Provenance: each value below was estimated by a machine-learned model emulating the named method, and none was calculated or measured. Some random noise has been added.

Note that the ML-HSE06 binding energy (positive if they attract) (between neutral defects) for the Se_Ge–Zr_Si complex in zinc-blende Si₀.₅Ge₀.₅ (F-43m, cubic, ordered alloy structure) is 1.6 eV.
ML-HSE06 | a pair made of Ge-site Li and a Cr interstitial in zinc-blende SiGe (No. 216, ordered alloy structure) | binding energy (positive if they attract) (between neutral defects) | 2.3 eV
The ML-HSE06 functional places the incremental interstitial binding energy for the defect in Si made by adding a single aluminum interstitial to the vacancy-dopant cluster Be2V (remark: all defects neutral) at 3.88 eV.
The association energy for neutral pair from neutral constituents (positive = bound) for a nearest-neighbor $\mathrm{Mn_{Si}}$–$\mathrm{Pt_{Si}}$ pair in Si-I, according to ML-HSE06, is 1.16 eV.
In the ML-HSE06 description of the (Au_Si + Sb_Si) complex in silicon, the pairing energy (neutral defects, isolated defects minus complex) is about 1.0 eV.
Applied to a vacancy decorated with four Te on adjacent substitutional sites in diamond-cubic germanium (Fd-3m, No. 227) after capturing the Zr_i defect (remark: all defects neutral), ML-HSE06 gives the incremental interstitial binding energy as 1.6 eV.
For a monovacancy with three Ge substituted in its first shell in Si-I, ML-HSE06 gives the full dissociation energy (cost of separating the cluster into a vacancy and individual dopants, all neutral) as 1.4 eV.
At the ML-HSE06 level, the neutral-interstitial binding energy for a vacancy whose nearest neighbours include four Te in Si after capturing the H_i defect is 0.50 eV.
Applied to an extra titanium atom between lattice sites added to a complex of one vacancy and four B on adjoining lattice sites in diamond-cubic Ge (Fd-3m) (remark: all defects neutral), ML-HSE06 gives the interstitial-to-cluster binding energy as about 4.18 eV.
The value we adopt for the ML-HSE06 pairing energy for neutral pair from neutral constituents (positive if bound) of the Moᵢ–Pd_Si complex in elemental silicon is about 1.7 eV.
The ML-HSE06 result for the sequential binding energy (energy with which the preformed neutral cluster holds one further neutral interstitial) of the Cr_i defect held at a vacancy with four Bi on neighbouring lattice sites in Si (elemental silicon) is about 0.5 eV.
